Estimates for ideal, clean interfaces

Formula	Functional	Remark	Work of separation [J/m²]
tetragonal LaCuOSe(102) covered by cubic ZrO$_{2}$(110)	surrogate r²SCAN+rVV10	-	1.22
cubic Ge(110) covered by C49 ZrSi$_{2}$(021)	surrogate r²SCAN+rVV10	this method failed a lab check: work of separation	1.83
hexagonal AlB$_{2}$(10$\bar{1}$1) covered by orthorhombic Ru$_{5}$Si$_{3}$(010)	surrogate r²SCAN+rVV10	-	3.52
Fm-3m SrO(100) on Fm-3m ZrO2(110)	surrogate r²SCAN+rVV10	-	0.97
F-43m ZnSe(100) on P21/m Bi2In4S9(100)	surrogate r²SCAN+rVV10	-	0.35
CsCl-type PrCd(110) covered by cubic HfN(100)	surrogate r²SCAN+rVV10	-	1.9
CuPd(110) on tugarinovite-type MoO$_{2}$(100)	surrogate r²SCAN+rVV10	this method has passed no lab check, and failed one on pairs that react	1.63
Zn(0001) on Sn-ended Zr2SnC(0001) (211 MAX structure)	surrogate r²SCAN+rVV10	this method has passed no lab check, and failed one on pairs that react	1.39
Pm-3m CuAu3(100) on Pm-3m PrHg(110)	surrogate r²SCAN+rVV10	-	2.58
C15 LuIr$_{2}$(110) covered by CsCl-type TbZn(100)	surrogate r²SCAN+rVV10	-	4.31
Ce(111) on ZrO$_{2}$(001) (tetragonal zirconia type)	surrogate r²SCAN+rVV10	this method failed a lab check: a work of adhesion's change between two substrates	1.96
Pb(111) on MoB2(10−14) (rhombohedral MoB2 structure)	surrogate r²SCAN+rVV10	this method has passed no lab check, and failed one on pairs that react	1.74
WC-type MoP(10$\bar{1}$0) covered by bcc Li(100)	surrogate r²SCAN+rVV10	-	2.4
orthorhombic PbBr$_{2}$(001) covered by tetragonal NbP(001)	surrogate r²SCAN+rVV10	this method failed a lab check: work of separation	1.53
Fm-3m Co(111) on P63/mmc VP(10-10)	surrogate r²SCAN+rVV10	-	3.34
orthorhombic BaAg$_{2}$(112) covered by δ-Ni$_{2}$Si(001)	surrogate r²SCAN+rVV10	-	2.24
rutile IrO$_{2}$(100) covered by cubic SrHg(110)	surrogate r²SCAN+rVV10	-	2.87
hexagonal CdSe(10$\bar{1}$0) covered by hexagonal Ru(0001)	surrogate r²SCAN+rVV10	this method failed a lab check: work of separation	1.81
cubic ZrMo$_{2}$(100) covered by orthorhombic LaRh(010)	surrogate r²SCAN+rVV10	-	2.67
rhombohedral GaF$_{3}$(10$\bar{1}$4) covered by fcc Al(111)	surrogate r²SCAN+rVV10	this method failed a lab check: work of separation	1.09
tetragonal HgCdTe$_{2}$(100) [zincblende (110)] covered by fluorite CaF$_{2}$(110)	surrogate r²SCAN+rVV10	-	0.29
I4/mmm NbGa3(112) on Fm-3m SrTe(100)	surrogate r²SCAN+rVV10	this method failed a lab check: work of separation	0.84
tetragonal Ba$_{2}$HfS$_{4}$(001) covered by bcc V(111)	surrogate r²SCAN+rVV10	this method failed a lab check: work of separation	1.73
trigonal Cs$_{2}$PtC$_{2}$(10$\bar{1}$0) covered by hexagonal InGaO$_{3}$(0001)	surrogate r²SCAN+rVV10	-	0.68
Im-3m W(110) on Fd-3m Si(110)	surrogate r²SCAN+rVV10	this method failed a lab check: work of separation	4.18
hexagonal AlN(0001)B covered by L12 VIr$_{3}$(111)	surrogate r²SCAN+rVV10	this method failed a lab check: work of separation	2.78
L21 Co$_{2}$MnAl(100) covered by tetragonal HfSiS(001)	surrogate r²SCAN+rVV10	-	1.83
hexagonal Ru(10$\bar{1}$1) covered by tetragonal PdHg(101)	surrogate r²SCAN+rVV10	-	3.32
β-Mo$_{2}$N(101) covered by orthorhombic Y$_{3}$Ge$_{4}$(001)	surrogate r²SCAN+rVV10	-	3.32
rhombohedral ZnSnF$_{6}$(01$\bar{1}$2) covered by tetragonal ZnGa$_{2}$S$_{4}$(100)	surrogate r²SCAN+rVV10	-	0.31
fcc Pd(111) covered by orthorhombic PtGe(001)	surrogate r²SCAN+rVV10	-	3.2
orthorhombic ZrGe$_{2}$(021) covered by cubic SrPd$_{2}$(110)	surrogate r²SCAN+rVV10	-	2.48